We used a machine-learned model to estimate what the named method would give for every value below; these are not calculations or measurements. Some random noise has been added.

In the case of an extra N atom between lattice sites immediately neighbouring a single Cu interstitial in Sc2O3 (Ia-3), the complex binding energy (sum of the two neutral formation energies minus that of the neutral pair) from ML-HSE06 is about 4.22 eV.
With the ML-HSE06 functional, the pair stabilization energy (energy saved by combining two neutral defects into a neutral complex) for the O interstitial in the first coordination shell of the W interstitial in Ga2O3 works out to 4.77 eV.
Based on ML-HSE06, the neutral-pair binding energy (positive when the pair is more stable than its separate neutral parts) for substitutional Bi on the Zr site paired with one Au atom in place of a host Si atom at nearest-neighbour distance in zircon, ZrSiO4 is estimated at 4.1 eV.
The ML-HSE06 value of the binding energy (separated minus paired, all defects neutral) for Sr substituting for Mo next to Mg on the Mo sublattice in bulk 2H-MoS2 is 0.7 eV.
For reference, the ML-HSE06 pair dissociation energy (energy needed to split the neutral pair into isolated neutral defects) for a single Sc interstitial and a single Bi atom replacing O in adjacent positions in the litharge-type SnO lattice is 0.5 eV.
Note on the defect formed when a vacancy left by a missing W atom captures interstitial Hf in bulk 2H-WS2: binding energy (drop in energy from two distant neutral defects to one neutral pair) with ML-HSE06 is 5.3 eV.
For a system consisting of a defect pair in La2O3 with F at an interstitial site next to Na at a site normally held by La, the ML-HSE06 neutral-pair binding energy is 0.9 eV.
Evaluating the pair dissociation energy (energy needed to split the neutral pair into isolated neutral defects) for AlN with H substituting for N sitting right next to interstitial Mn with ML-HSE06 gives 3.9 eV.
The entry for interstitial Ta adjacent to the Te_Se substitutional defect in bulk 2H-WSe2 records the ML-HSE06 pair binding energy (neutral charge states, negative if unbound) as -0.1 eV.
